According to ML-r2SCAN+rVV10, the Au (001)/Ca-terminated CaSnO3 (010) interface (remark: this method failed a lab check) has an ideal work of separation (W_sep) of 0.9 J/m2. At the ML model of an optimally tuned hybrid with spin-orbit coupling level, Hf3Na8O12Ti (C2/c) shows an estimated energy gap of 6.4 eV. According to ML-r2SCAN+rVV10, Ba3Sr3MgZnNi (Fmmm) has a K_0 of 16 GPa. According to ML-r2SCAN, Cu2NdSi2 (I-4m2) has a K_0 of 120 GPa.